Surrogate-model predictions

ML-estimated r2SCAN+rVV10 run on NbP (101) on top of InAs (110) (remark: this method failed a lab check: work of separation) finished: interface separation energy = 1.8 J/m2
ML-estimated r2SCAN+rVV10 run on LiGa (111) on top of LaCu2 (10-10) finished: interface separation energy = 1.8 J/m2